NiFe<sub>5</sub>B<sub>2</sub>(1 1 1) [I4/mcm] was studied in ML-DFT-r2SCAN, where its E<sub>surf</sub> equals 2.64 J/m².